Predictions of a model fitted to DFT for known or invented materials:

1. Ga3O6Ti (C2, no. 5): ML-PBEsol+U electronic permittivity 4.49